A fitted model's guesses for known or invented materials:

ML-r2SCAN meta-GGA run on AgMn2InPo4 [I-42m] finished: highest spin moment in any atom-centred sphere = 4.35 μB
ML-r2SCAN meta-GGA run on Y3MoPdRh4 [P-3] finished: highest spin moment in any atom-centred sphere = 0.49 μB